Rough figures, taken from calculations and perturbed at random

| compound | case | theory | thermodynamic -1/-2 level above the valence band [eV] |
|---|---|---|---|
| monoclinic HfO2 | Ti at a site normally held by Hf immediately neighbouring the O monovacancy | approximate HSE06 | 5.16 |